# Learned estimates of DFT results for possibly hypothetical materials

[ML-r2SCAN+rVV10 shifted to the HSE06 gap] triclinic C9H17B10NO in No. 2: direct optical absorption onset E_onset at 10 μm⁻¹ = 4.71 eV
[ML-r2SCAN+U shifted to the HSE06 gap] Zr11WO24 in P1: direct optical absorption onset E_onset at 10 μm⁻¹ = 4.83 eV
[ML-r2SCAN shifted to the HSE06 gap] orthorhombic Mo3LiCsO10 in No. 62: direct optical absorption onset E_onset at 10 μm⁻¹ = 4.74 eV
[ML-r2SCAN shifted to the HSE06 gap] tetragonal RbClF8 in No. 129: direct optical absorption onset E_onset at 10 μm⁻¹ = 5.02 eV
[ML-r2SCAN shifted to the HSE06 gap] Pb2AcPaSe6 in R3: direct optical absorption onset E_onset at 10 μm⁻¹ = 2.83 eV
[ML-r2SCAN+rVV10 shifted to the HSE06 gap] monoclinic GaRbS2 in No. 15: direct optical absorption onset E_onset at 10 μm⁻¹ = 4.74 eV
[ML-r2SCAN+U shifted to the HSE06 gap] rhombohedral VBaLa2O6 in No. 148: direct optical absorption onset E_onset at 10 μm⁻¹ = 4.43 eV
[ML-r2SCAN+rVV10 shifted to the HSE06 gap] GeS in Cmcm: direct optical absorption onset E_onset at 10 μm⁻¹ = 1.69 eV
[ML-r2SCAN+U shifted to the HSE06 gap] triclinic MoSc2MgO6 in No. 1: direct optical absorption onset E_onset at 10 μm⁻¹ = 3.46 eV
[ML-r2SCAN+rVV10 shifted to the HSE06 gap] triclinic C5H4O2P4 in No. 2: direct optical absorption onset E_onset at 10 μm⁻¹ = 3.84 eV
[ML-r2SCAN+rVV10 shifted to the HSE06 gap] rhombohedral InLi2RbCl6 in No. 148: direct optical absorption onset E_onset at 10 μm⁻¹ = 5.81 eV
[ML-r2SCAN+rVV10 shifted to the HSE06 gap] triclinic C13H16F4O2 in No. 2: direct optical absorption onset E_onset at 10 μm⁻¹ = 5.47 eV
[ML-r2SCAN+rVV10 shifted to the HSE06 gap] tetragonal beryllium diphosphide (BeP2) in No. 122: direct optical absorption onset E_onset at 10 μm⁻¹ = 3.35 eV
[ML-r2SCAN shifted to the HSE06 gap] orthorhombic Ce2LiIO3 in No. 71: direct optical absorption onset E_onset at 10 μm⁻¹ = 4.47 eV
[ML-r2SCAN shifted to the HSE06 gap] orthorhombic PbCa2Se3 in No. 71: direct optical absorption onset E_onset at 10 μm⁻¹ = 2.78 eV
[ML-r2SCAN+rVV10 shifted to the HSE06 gap] orthorhombic PdTl2ICl3 in No. 38: direct optical absorption onset E_onset at 10 μm⁻¹ = 3.45 eV